Task: estimate the ML-r²SCAN result for gadolinium scandate in C2/c, no. 15.
Answer: estimated band gap E$_g$ 4.5 eV

Q: What does ML-r²SCAN give for the a-Al$_2$O$_3$/crystalline Nb$_3$Ca interface (remark: a learned potential made the glass)?
A: The unrelaxed work of separation is 3.4 J m-2.

Q: What does ML-r²SCAN give for TiPt3 on α-Ga2O3(0001)?
A: The interfacial energy is 0.5 J m-2.

Task: estimate the ML-r²SCAN+rVV10 result for 1L HfSe$_2$ in contact with Ir(100).
Answer: unrelaxed work of separation W$_{sep}$ 1.5 J m-2

Task: estimate the ML-r²SCAN+rVV10 with HSE06 band edges result for the LiBr(100) [Fm-3m]/Ag$_2$SiS$_3$(001) [P2$_1$/c] interface.
Answer: VBO (film relative to the substrate) -1.2 eV

Q: What does ML-RPBE give for the (11-20) surface of ScHf$_2$NbCo$_8$ in R3m, no. 160?
A: The *OH adsorption energy ΔE from RPBE is -1.7 eV.

Q: What does ML-HSE06 give for the (111) surface of K$_2$PbBr$_4$ in P4/mmm, no. 123 (from the bulk band edges)?
A: The E$_{vac}$ − E$_{VBM}$ is 6.4 eV.

Q: What does ML-r²SCAN give for Ta4Sn in C2/m?
A: The heat of formation is 0.0 eV atom⁻¹.

Task: estimate the ML-r²SCAN result for a solid solution of phosphorus in palladium at a temperature of 550 K.
Answer: free energy of solute segregation to grain boundaries -1.3 eV

Q: What does ML-HSE06 give for Sc$_2$Al$_2$Cr$_5$TeO$_{24}$ in P-1, no. 2?
A: The estimated band gap E$_g$ is 3.7 eV.

Task: estimate the ML model of the study of a defect (r²SCAN, against HSE06's band edges) result for the $\mathrm{Al_{Si}}$ defect in CdZnSi$_2$As$_4$ in I-4, no. 82 (remark: further charges may be stable).
Answer: formation energy of the defect with the Fermi level at mid-gap, under growth conditions that favour it -0.1 eV

Task: estimate the ML-r²SCAN+rVV10 result for the (013) surface of NaZnSr2 in Pmmn.
Answer: work function φ 2.7 eV